# Predictions of a model fitted to DFT

Within ML-r2SCAN+rVV10, melt-quenched amorphous Sb57S33As10 (remark: a learned potential made the glass) is found to have a tensile modulus of 26.2 GPa.
Within ML-r²SCAN, Rh6ZnP4 (P1) is found to have an incompressibility of 193 GPa.